Surrogate-model predictions

formula; theory; remark; work of separation [J/m²]
trigonal ZrSe₂(0001)/rhombohedral NaYS₂(0001) interface; estimated r²SCAN+rVV10; -; 0.4
fluorite-type CaF₂(111) covered by Y(0001); estimated r²SCAN+rVV10; this method failed a lab check: a work of adhesion's change between two substrates; 0.7
tetragonal TiAl₃(001)/cubic GaAs(100) interface; estimated r²SCAN+rVV10; this method failed a lab check: work of separation; 2.6
Fddd TiGe2(001) on Pnma GeS(100); estimated r²SCAN+rVV10; this method failed a lab check: work of separation; 0.8
P63/mmc Ti3SiC2(10-12) on Fm-3m NbN(100); estimated r²SCAN+rVV10; -; 2.8
cubic antiperovskite Ca₃PN(100)/cubic BaS(100) interface; estimated r²SCAN+rVV10; -; 0.8
Si-terminated A15-type V₃Si(111) covered by Mg(0001); estimated r²SCAN+rVV10; this method has passed no lab check, and failed one on pairs that react; 2
L10 MnPt(001)/delafossite CuCrO₂(1-102) interface; estimated r²SCAN+rVV10; this method failed a lab check: work of separation; 1.9
Fm-3m NdSe(100) on R-3m Ti5Al2C3(0001); estimated r²SCAN+rVV10; -; 2
P63mc PbI2(0001) on Fd-3m Ge(111); estimated r²SCAN+rVV10; -; 0.3
cubic TmAu(110)/cubic HfB₁₂(110) interface; estimated r²SCAN+rVV10; -; 3.5
tetragonal Ti₄O₅(001)/fluorite-type PtIn₂(110) interface; estimated r²SCAN+rVV10; -; 1.6